# Neural-network predictions for possibly hypothetical materials

ML-DFT (r2SCAN) run on tetragonal AgCdHf2 (No. 99), (211) surface plane finished: work function Φ = 3.9 eV
ML-DFT (r2SCAN) run on orthorhombic In2RhSb (No. 62), (102) surface plane finished: work function Φ = 4.2 eV